V5Te4 (space group No. 87)
functional: ML-r2SCAN, from the Fermi surface
average Drude plasma frequency: 1.35 eV

K2Mg5In3 (space group I4/mmm)
functional: ML-r²SCAN
plasma frequency ω_p: 3.65 eV

CaYIr2Al (space group No. 65)
functional: ML-r²SCAN
plasma frequency ω_p: 3.52 eV

Ta3Ti4Bi3As2 (space group P4/nmm)
functional: ML-r²SCAN
plasma frequency ω_p: 2.90 eV

Mg4Cr (space group I4/mmm)
functional: ML-r²SCAN
plasma frequency ω_p: 5.16 eV

LaScCr2B8 (space group No. 164)
functional: ML-r²SCAN
plasma frequency ω_p: 2.00 eV

PdAuZnAl (space group No. 99)
functional: ML-r²SCAN
plasma frequency ω_p: 8.07 eV

LaRhSn (space group No. 189)
functional: ML-r2SCAN+rVV10
plasma frequency ω_p: 2.80 eV

BaRhZn2 (space group No. 63)
functional: ML-r²SCAN
plasma frequency ω_p: 3.80 eV

MgRh6GeAs3 (space group P-6m2)
functional: ML-r²SCAN
plasma frequency ω_p: 3.00 eV

Y2RuSi2 (space group No. 12)
functional: ML-r2SCAN, from the Fermi surface
average Drude plasma frequency: 2.06 eV

SrCaAg3Pd3 (space group No. 166)
functional: ML-r²SCAN
plasma frequency ω_p: 4.13 eV

CaCoP4 (space group Imm2)
functional: ML-r²SCAN
plasma frequency ω_p: 2.45 eV

SrLaAl (space group No. 63)
functional: ML-r²SCAN
plasma frequency ω_p: 2.24 eV

ZrBi2 (space group No. 58)
functional: ML-r²SCAN
plasma frequency ω_p: 1.47 eV

YGa2Al3 (space group No. 12)
functional: ML-r²SCAN
plasma frequency ω_p: 4.69 eV